formula	theory	remark	Schottky barrier Φ<sub>n</sub> [eV]
Cmcm Zr3AlN(001) on R-3m Bi2Te3(0001)	ML-r²SCAN+rVV10 with HSE06 band edges	this method failed a lab check	-0.6
TaB<sub>2</sub>(10-11)/c-BN(111)B Schottky contact, fit 3	ML-r²SCAN+rVV10 with HSE06 band edges	this method failed a lab check	3.7
AuSn(10-10)/Xe(111) Schottky contact	ML-r²SCAN+rVV10 with HSE06 band edges	this method failed a lab check	3.2
NdGa<sub>2</sub>(10-11)/tetragonal GeO<sub>2</sub>(100) Schottky contact	ML-r²SCAN+rVV10 with HSE06 band edges	this method failed a lab check; 4f levels left out	0.0